Q: What does ML-DFT-r2SCAN give for a neutral vacant calcium site in Ag6Ca2Sb [P-3m1] (Ca-rich)?
A: The ΔE_f is 2.50 eV.

Q: What does ML-r²SCAN+D3 give for amorphous Al5Ge29Se66 (remark: a learned potential made the glass)?
A: The per-atom formation energy is -0.24 eV per atom.